Rough figures, taken from calculations and perturbed at random.

The predicted metastable transition level above valence band (+1/0) for the (Ge_Al–Ge_Al) defect complex in α-Al2O3, using approximate HSE06, is 5.0 eV.
System: the (Ge_Ga–S_O) defect complex in beta-Ga2O3; functional: approximate HSE06; metastable transition level above valence band (+4/+3): 0.29 eV.
For Cl on O's site next to Sc on Zr's site in monoclinic ZrO2 (P21/c), the metastable transition level above valence band (+1/0) at the approximate r2SCAN level of theory is -0.18 eV.
Approximate r2SCAN | the (Mg_Ti–Y_Ti) defect complex in anatase (O2Ti) | metastable transition level above valence band (-1/-2) | 0.67 eV
Method: approximate HSE06; property: metastable transition level above valence band (+3/+2); structure: V_N in hexagonal GaN; value: 0.64 eV.
If you need the metastable transition level above valence band (-1/-2) for the (N_O–Si_La) defect complex in hexagonal La2O3 (P-3m1, no. 164), approximate r2SCAN gives about 4.39 eV.
The approximate r2SCAN value of the metastable transition level above valence band (-2/-3) for the (Ca_Hf–H_i) defect complex in monoclinic HfO2 (P21/c, no. 14) is 2.40 eV.
Next is F on O's site next to Zr on Si's site in α-quartz SiO2 (P3221), where approximate r2SCAN puts the metastable transition level above valence band (+1/0) at 4.68 eV.
Note on the (B_Mg–N_O) defect complex in rock-salt MgO: metastable transition level above valence band (+3/+2) with approximate HSE06 is 1.95 eV.
In the approximate HSE06 description of the (V_O–V_Zr) defect complex in ordered Hf0.5Zr0.5O2 (Pc, no. 7, atomically ordered alloy) (remark: the host may rearrange around v_O–v_Zr(0)), the metastable transition level above valence band (0/-1) is 2.1 eV.
Using approximate HSE06, we find that the metastable transition level above valence band (+4/+3) for the (S_O–Sn_Hf) defect complex in monoclinic HfO2 (P21/c, no. 14) (remark: a level of S_O–Sn_Hf may be missing) is about 2.4 eV.
